Estimates for ideal, clean interfaces

P63/mmc Ti2InN(0001) on P63/mmc V2GaC(0001)
functional: ML-estimated r2SCAN+rVV10
work of separation: 5.87 J/m²